Machine-learning estimates, not calculations

* Hf-ended orthorhombic perovskite-structured SrHfO3(101)–Zr(0001) interface: estimated r2SCAN+rVV10 (remark: this method failed a lab check: a work of adhesion's change between two substrates) work of separation 1.99 J/m²
* Cmcm CaAg(010) on Pm-3m HfIr3(111): estimated r2SCAN+rVV10 work of separation 2.56 J/m²
* Co2FeAl(111) on top of TiS3(10-1): estimated r2SCAN+rVV10 (remark: this method failed a lab check: work of separation) work of separation 2.76 J/m²
* CaCN2(01-12) on top of AuBr(001): estimated r2SCAN+rVV10 work of separation 0.26 J/m²